compound & symmetry & system & functional & result \\
\hline
CaNiSe2 & R-3m & - & ML-r2SCAN+rVV10 & shear modulus G 38 GPa \\
ScCuAu4Zn2 & R-3m & (10-17) surface & ML-DFT (PBEsol) & surface energy 1.2 J m-2 \\